A fitted model's guesses for possibly hypothetical materials (not simulated directly).

compound	functional	remark	estimated Eg including tail states [eV]
melt-quenched amorphous ScOxNy (O:N = 93:7)	ML-r²SCAN	a learned potential made the glass	3.31